Predictions of a model fitted to DFT for materials that may not exist (not first-principles results)

SrGe0.5Sn0.5O3/SrSnO3 heterojunction (substrate: LaScO3(001)) by an ML model of a dielectric-dependent hybrid with spin–orbit coupling (remark: this method failed a lab check) => electron barrier from the first layer into the second 0.7 eV
BaSnO3/K0.5Na0.5NbO3 on BiScO3(001) by an ML model of a dielectric-dependent hybrid with spin–orbit coupling (remark: this method failed a lab check) => electron barrier from the first layer into the second 0.0 eV
Sr0.5Pb0.5Sn0.75Ti0.25O3/La0.5Bi0.5In0.5Lu0.5O3 on Ca0.5Pb0.5ZrO3(001) by an ML model of a dielectric-dependent hybrid with spin–orbit coupling (remark: this method failed a lab check) => electron barrier from the first layer into the second 0.4 eV
PbZr0.25Ge0.75O3/BaGeO3 on KNbO3(001) by an ML model of a dielectric-dependent hybrid with spin–orbit coupling (remark: this method failed a lab check) => electron barrier from the first layer into the second -2.0 eV
CaTi0.25Hf0.75O3/Pb0.5Sr0.5HfO3 heterojunction (substrate: LaScO3(001)) by an ML model of a dielectric-dependent hybrid with spin–orbit coupling (remark: this method failed a lab check) => electron barrier from the first layer into the second 0.2 eV
Sr0.5Ba0.5TiO3/BiY0.5Al0.5O3 heterojunction (substrate: LSAT(001)) by an ML model of a dielectric-dependent hybrid with spin–orbit coupling (remark: this method failed a lab check) => electron barrier from the first layer into the second 0.6 eV
KNbO3/BaTi0.75Sn0.25O3 heterojunction (substrate: PbSnO3(001)) by an ML model of a dielectric-dependent hybrid with spin–orbit coupling (remark: this method failed a lab check) => electron barrier from the first layer into the second 0.4 eV
AgNbO3/KNb0.5Ta0.5O3 heterojunction (substrate: La0.5Y0.5Ga0.25Sc0.75O3(001)) by an ML model of a dielectric-dependent hybrid with spin–orbit coupling (remark: this method failed a lab check) => electron barrier from the first layer into the second 0.3 eV
β-Al1.25Ga0.75O3/β-Al1.25In0.25Ga0.5O3 on β-Al0.5In0.5GaO3(−201) by an ML model of a dielectric-dependent hybrid with spin–orbit coupling (remark: this method failed a lab check) => electron barrier from the first layer into the second -0.2 eV
PbZr0.25Hf0.75O3/BaSnO3 on Ba0.5Sr0.5Hf0.75Sn0.25O3(001) by an ML model of a dielectric-dependent hybrid with spin–orbit coupling (remark: this method failed a lab check) => electron barrier from the first layer into the second -1.6 eV
β-AlGaO3/β-Al0.75Ga1.25O3 on β-Al1.25In0.5Ga0.25O3(001) by an ML model of a dielectric-dependent hybrid with spin–orbit coupling (remark: this method failed a lab check) => electron barrier from the first layer into the second -0.3 eV
SrSnO3/Sr0.5Ba0.5ZrO3 heterojunction (substrate: Ba0.5Pb0.5ZrO3(001)) by an ML model of a dielectric-dependent hybrid with spin–orbit coupling (remark: this method failed a lab check) => electron barrier from the first layer into the second 1.8 eV
Sr0.5Ba0.5TiO3/NaSbO3 heterojunction (substrate: NdGaO3(001)) by an ML model of a dielectric-dependent hybrid with spin–orbit coupling (remark: this method failed a lab check) => electron barrier from the first layer into the second -1.0 eV
K0.5Ag0.5Ta0.5Nb0.5O3/Ba0.5Ca0.5HfO3 on Sr0.5Pb0.5SnO3(001) by an ML model of a dielectric-dependent hybrid with spin–orbit coupling (remark: this method failed a lab check) => electron barrier from the first layer into the second 2.3 eV
LaAlO3/YScO3 heterojunction (substrate: SrHf0.5Sn0.5O3(001)) by an ML model of a dielectric-dependent hybrid with spin–orbit coupling (remark: this method failed a lab check) => electron barrier from the first layer into the second 1.2 eV
SrTiO3/Ca0.5Pb0.5HfO3 on BiSc0.25In0.75O3(001) by an ML model of a dielectric-dependent hybrid with spin–orbit coupling (remark: this method failed a lab check) => electron barrier from the first layer into the second 1.8 eV
Sr0.5Ca0.5Zr0.75Sn0.25O3/Ba0.5Sr0.5Zr0.75Sn0.25O3 on SrHf0.75Ti0.25O3(001) by an ML model of a dielectric-dependent hybrid with spin–orbit coupling (remark: this method failed a lab check) => electron barrier from the first layer into the second -0.2 eV
β-Al1.5Ga0.5O3/β-Al1.25In0.5Ga0.25O3 on β-Al0.75Ga1.25O3(010) by an ML model of a dielectric-dependent hybrid with spin–orbit coupling (remark: this method failed a lab check) => electron barrier from the first layer into the second -1.2 eV
LaScO3/NaTaO3 heterojunction (substrate: KNbO3(001)) by an ML model of a dielectric-dependent hybrid with spin–orbit coupling (remark: this method failed a lab check) => electron barrier from the first layer into the second -2.3 eV
BaTiO3/LaScO3 on BaSnO3(001) by an ML model of a dielectric-dependent hybrid with spin–orbit coupling (remark: this method failed a lab check) => electron barrier from the first layer into the second 2.7 eV
Sr0.5Ca0.5SnO3/YScO3 on KNbO3(001) by an ML model of a dielectric-dependent hybrid with spin–orbit coupling (remark: this method failed a lab check) => electron barrier from the first layer into the second 2.8 eV
β-In0.25Al0.75GaO3/β-Ga1.25Al0.75O3 heterojunction (substrate: β-AlGaO3(−201)) by an ML model of a dielectric-dependent hybrid with spin–orbit coupling (remark: this method failed a lab check) => electron barrier from the first layer into the second 0.1 eV
YScO3/PbGe0.25Ti0.75O3 heterojunction (substrate: BiScO3(001)) by an ML model of a dielectric-dependent hybrid with spin–orbit coupling (remark: this method failed a lab check) => electron barrier from the first layer into the second -3.0 eV
PbSnO3/KTaO3 heterojunction (substrate: BaSnO3(001)) by an ML model of a dielectric-dependent hybrid with spin–orbit coupling (remark: this method failed a lab check) => electron barrier from the first layer into the second 0.2 eV
β-Al0.75In0.5Ga0.75O3/β-Ga0.5Al1.5O3 heterojunction (substrate: β-AlGaO3(001)) by an ML model of a dielectric-dependent hybrid with spin–orbit coupling (remark: this method failed a lab check) => electron barrier from the first layer into the second 1.4 eV
β-Al1.5Ga0.5O3/β-Al0.5In0.25Ga1.25O3 on β-Al0.25In0.25Ga1.5O3(−201) by an ML model of a dielectric-dependent hybrid with spin–orbit coupling (remark: this method failed a lab check) => electron barrier from the first layer into the second -0.9 eV
CaTi0.75Hf0.25O3/PbGeO3 heterojunction (substrate: Ba0.5Pb0.5Zr0.5Ge0.5O3(001)) by an ML model of a dielectric-dependent hybrid with spin–orbit coupling (remark: this method failed a lab check) => electron barrier from the first layer into the second -2.2 eV
β-In2O3/β-Al0.75Ga1.25O3 on β-Ga2O3(001) by an ML model of a dielectric-dependent hybrid with spin–orbit coupling (remark: this method failed a lab check) => electron barrier from the first layer into the second 1.8 eV
β-Al1.25In0.5Ga0.25O3/β-Al0.75In0.5Ga0.75O3 heterojunction (substrate: β-Ga2O3(−201)) by an ML model of a dielectric-dependent hybrid with spin–orbit coupling (remark: this method failed a lab check) => electron barrier from the first layer into the second -0.4 eV
SrSn0.5Zr0.5O3/Ag0.5K0.5NbO3 heterojunction (substrate: PbTiO3(001)) by an ML model of a dielectric-dependent hybrid with spin–orbit coupling (remark: this method failed a lab check) => electron barrier from the first layer into the second -3.2 eV
β-Al1.5In0.25Ga0.25O3/β-AlGaO3 on β-Al1.5Ga0.5O3(010) by an ML model of a dielectric-dependent hybrid with spin–orbit coupling (remark: this method failed a lab check) => electron barrier from the first layer into the second 0.2 eV
KTaO3/SrHf0.25Zr0.75O3 heterojunction (substrate: GdScO3(001)) by an ML model of a dielectric-dependent hybrid with spin–orbit coupling (remark: this method failed a lab check) => electron barrier from the first layer into the second 2.0 eV